crystal, space group, case, functional, result
C14H15BrO, "P21, #4", -, ML-r2SCAN+rVV10, formation energy per atom -0.08 eV/atom
Ta4NiCu11, P2/m, -, ML-r²SCAN, formation energy per atom 0.02 eV/atom
PtSi2As4, P2/m, (001) surface, ML-r²SCAN, WF 5.23 eV
In(101) on rock salt-type LiCl(001), -, -, ML-r2SCAN+rVV10 with HSE06 band edges, barrier height Φ_Bn 3.65 eV